Neural-network predictions for real and hypothetical materials (not calculations)

* Pt (111)/wolframite-type InTaO4 (−111): ML-r²SCAN+rVV10 (remark: this method failed a lab check) Young–Dupré contact angle 113 °
* Fr2AgPuBr6 (Fm-3m, cubic): ML-r²SCAN+rVV10 estimated Eg^dir 1.12 eV
* Y3ThAs4 (P-6, hexagonal): ML-r²SCAN+rVV10 ν 0.240
* MnCrWO7 (P-31c, trigonal): ML-r²SCAN+U+rVV10 magnetization M 0.002 Bohr magnetons per atom
* TaRh2Cu (P4/mmm, tetragonal): ML-r2SCAN meta-GGA elastic constant C12 199 GPa
* cubic ZrIr3 (100) grown on spinel ZnCr2O4 (100): ML-r²SCAN+rVV10 shortest interatomic distance across the interface 2.03 Å
* KCoH2BP2O9 (P2_1/c, monoclinic): ML-r²SCAN+U shifted to the HSE06 gap real part of the complex refractive index at 589 nm 1.58
* Fr3BH7 (Fmm2, orthorhombic): ML-r²SCAN shifted to the HSE06 gap real part of the complex refractive index at 589 nm 1.78
* ScMgFe4Si2 (R3m, rhombohedral): ML-r2SCAN meta-GGA elastic constant C12 83 GPa
* CsTl(SO4)2 (P212121): ML-r2SCAN meta-GGA formation energy with SOC -1.52 eV per atom
* BaSr2Mg7Zn7Te17 (I-4), at 300 K: ML-r²SCAN+rVV10 thermal diffusivity of the lattice 0.68 mm²/s
* HgZn2Te2Se (Cmc21): ML-r²SCAN+rVV10 and r²SCAN maximum longitudinal piezoelectric stress coefficient 0.11 C m⁻²
* Ti3NbRu4 (Pmmm): ML-r2SCAN meta-GGA ε2 at 3 eV excluding the intraband (Drude) term 31.7
* Ti4MoPt3 (P4/mmm): ML-r2SCAN meta-GGA log-log slope of magnetic moment versus volume 3.18
* Ca3In3SiC2N (Cm, monoclinic): ML-DFT (PBEsol) elastic modulus (E) 81 GPa
* SbTe2 (R3m, rhombohedral): ML-r²SCAN+rVV10 ε2 at 1.5 eV excluding the intraband (Drude) term 17.9